Surrogate-model predictions

ZrTe (11-20) grown on Fe (100) by ML-r2SCAN+rVV10 => separation work 2.1 J/m²
Li (110) grown on ThN (111) by ML-r2SCAN+rVV10 => separation work 1.7 J/m²
cubic TaN (100) grown on ZrIr₃ (100) by ML-r2SCAN+rVV10 => separation work 4.5 J/m²
AlB2-type YSi₂ (11-20) grown on trigonal La₂O₃ (0001) by ML-r2SCAN+rVV10 (remark: this method failed a lab check: work of separation) => separation work 1.3 J/m²
ZrAl₃ (001) grown on BaNb₄O₆ (001) by ML-r2SCAN+rVV10 => separation work 2.2 J/m²
PdGa (110) grown on SrTe (100) by ML-r2SCAN+rVV10 (remark: this method failed a lab check: work of separation) => separation work 1 J/m²
P63/mmc NbSe2(0001) on P-6m2 TaN(10-10) by ML-r2SCAN+rVV10 => separation work 0.7 J/m²
Sr (10-10) grown on rhombohedral Al₂O₃ (0001) by ML-r2SCAN+rVV10 (remark: this method failed a lab check: work of separation) => separation work 1.9 J/m²
fcc Co (100) grown on Pt₃Ge₂ (001) by ML-r2SCAN+rVV10 => separation work 2.8 J/m²
Pm-3m YPt3(111) on P42/mnm TaO2(101) by ML-r2SCAN+rVV10 => separation work 2.9 J/m²
HfMo₂ (110) grown on Zn (0001) by ML-r2SCAN+rVV10 => separation work 3.3 J/m²
YCu₅ (10-10) grown on SnS₂ (0001) by ML-r2SCAN+rVV10 (remark: this method failed a lab check: work of separation) => separation work 2.6 J/m²
Pm-3n Mo3Ga(110) on R-3m BaTiF6(10-10) by ML-r2SCAN+rVV10 (remark: this method failed a lab check: work of separation) => separation work 0.8 J/m²
Pt₅Se₄ (001) grown on Cu₁₅Si₄ (110) by ML-r2SCAN+rVV10 => separation work 2.1 J/m²
Nd (0001) grown on Li₂Te (110) by ML-r2SCAN+rVV10 (remark: this method failed a lab check: work of separation) => separation work 0.8 J/m²
NbO (100) grown on NdOBr (001) by ML-r2SCAN+rVV10 (remark: this method failed a lab check: work of separation) => separation work 0.7 J/m²